# Learned estimates of DFT results for possibly hypothetical materials (not simulated directly)

ML-DFT-r2SCAN predicts that the point defect V_Zn^{0} in ZnMoO4 (space group Cmcm, #63) (Zn-rich) has a formation energy E_f of 7.05 eV.

ML-DFT-r2SCAN gives MgRu5Si4 (space group Pm) a bulk modulus B of 224 GPa.

ML-DFT-PBEsol predicts that the (151) surface plane of HfGeSi (space group Cmcm, #63) has a work function Φ of 4.30 eV.

ML-r2SCAN+rVV10 gives the Ta(100)/GaTe monolayer contact a work of adhesion W_adh for rigid separation of 4.34 J/m².

ML-r2SCAN+U and HSE06 gives CoPdPt2O6 (space group Cmmm, #65) an εs of 11.4.

ML-DFT-r2SCAN gives the (0001) surface of Cs5F4 (space group P-3m1) a work function Φ of 2.37 eV.

ML-r2SCAN with HSE06's shift gives amorphous Ta71Si16Nb13 oxide (remark: a learned potential made the glass; this method failed a lab check) an estimated optical band gap Eg from the Tauc plot of 4.58 eV.

ML-r2SCAN+rVV10 gives KAg2VO4 (space group Pnma) a CBM effective mass of 1.83 m_e.